ML-r2SCAN+rVV10 with HSE06 band edges predicts that a H interstitial defect in Bi2O2(SeO3) in Aem2 (defect formation energy minimized over growth conditions) (remark: further charges may be stable) has a formation energy with the Fermi level at midgap of 0.5 eV. ML-r2SCAN meta-GGA gives the (11-21) surface plane of CeMo2O8 in P-3m1 an E_vac − E_VBM of 8.4 eV. ML-r2SCAN+rVV10 with HSE06 band edges gives the LuNbO4(110) [C2/c]/PtS(110) [P42/mmc] heterojunction a valence band offset (film relative to the substrate) of -2.3 eV. ML-r2SCAN+rVV10 gives SiCH3 in I-43d a formation energy per atom of -0.1 eV per atom. ML-r2SCAN meta-GGA predicts that CeSn7O16 in Cmc21 has a bulk modulus B of 194 GPa. ML-r2SCAN+rVV10 predicts that a-Ta2O5–Nb2O5–ZrO2–TiO2 (50.8 mol% Ta2O5, 10.5 mol% Nb2O5, 21 mol% ZrO2, 17.7 mol% TiO2) (remark: a learned potential made the glass) has a mass density of 6.6 g/cm³. ML-r2SCAN meta-GGA predicts that YPtSi in C2/c has a mean linear CTE at room temperature of 9 ppm/°C. ML-r2SCAN with HSE06 band edges gives Al on Ba's site in BaB4O6F2 in Cc (remark: further charges may be stable) a trap level E_t − E_v (0/1−) of 5.8 eV.